# Learned estimates of DFT results for possibly hypothetical materials

## intermetallic BaRu₂Zn₂ [#70]
ML-DFT (r2SCAN) results
ε2^inter(1.5 eV): 24.6

## intermetallic La₇InNi₇ [#12]
ML-DFT (r2SCAN) results
ε2^inter(1.5 eV): 25.4

## ScCuCN [P4/nmm]
ML-DFT (r2SCAN) results
ε2^inter(1.5 eV): 8.4

## intermetallic MnTa₂V₃ [#123]
ML-DFT (r2SCAN) results
ε2^inter(1.5 eV): 26.0

## Ba₂MnNi₈AsPd₂ [#99]
ML-DFT (r2SCAN) results
ε2^inter(1.5 eV): 25.4

## intermetallic KYPt₄ [#166]
ML-DFT (r2SCAN) results
ε2^inter(1.5 eV): 28.3

## intermetallic ZrNb₄Ru [#71]
ML-DFT (r2SCAN) results
ε2^inter(1.5 eV): 39.5

## intermetallic Ba₄Ni₃Zn [#25]
ML-DFT (r2SCAN) results
ε2^inter(1.5 eV): 17.6

## palladium gallium silicide Pd₈GaSi₂ [#71]
ML-DFT (r2SCAN) results
ε2^inter(1.5 eV): 25.8

## hafnium aluminum germanide Hf₂AlGe [#38]
ML-DFT (r2SCAN) results
ε2^inter(1.5 eV): 19.0

## strontium rhodium antimonide SrRh₄Sb₂ [#136]
ML-DFT (r2SCAN) results
ε2^inter(1.5 eV): 33.6

## holmium lanthanum germanide Ho₂LaGe₆ [#38]
ML-DFT (r2SCAN) results
ε2^inter(1.5 eV): 25.9

## Y₂Ti₂ReMoN₂ [#146]
ML-DFT (r2SCAN) results
ε2^inter(1.5 eV): 24.8

## Pd2Al3 [I4/mmm]
ML-DFT (r2SCAN) results
ε2^inter(1.5 eV): 17.2

## indium germanide In₂Ge [#11]
ML-DFT (r2SCAN) results
ε2^inter(1.5 eV): 44.2

## intermetallic Nb₈AlNi₂Rh [#123]
ML-DFT (r2SCAN) results
ε2^inter(1.5 eV): 41.7

## La₆Ge₂Sb₃S [#146]
ML-r2SCAN+rVV10 results
ε2^inter(1.5 eV): 9.8

## intermetallic Mn₂CoZn [#1]
ML-DFT (r2SCAN) results
ε2^inter(1.5 eV): 27.9

## GdCuIn [F-43m]
ML-r2SCAN+rVV10 results
ε2^inter(1.5 eV): 21.1

## Eu₂YGeS₆ [#225]
ML-DFT (r2SCAN) results
ε2^inter(1.5 eV): 1.43

## NdCuZn3 [Pmna]
ML-DFT (r2SCAN) results
ε2^inter(1.5 eV): 20.3

## tin thulium arsenide Sn₃TmAs₄ [#194]
ML-DFT (r2SCAN) results
ε2^inter(1.5 eV): 14.8

## intermetallic La₂RhPd [#38]
ML-DFT (r2SCAN) results
ε2^inter(1.5 eV): 23.6

## intermetallic Nb₅Cr₃ [#123]
ML-DFT (r2SCAN) results
ε2^inter(1.5 eV): 29.0